# Neural-network predictions for known or invented materials

When melt-quenched amorphous Al31.2B6.4Zr6Si2.3O16.8N37.4 is calculated with ML-r2SCAN+rVV10 (remark: a learned potential made the glass), the Young's modulus is 188 GPa.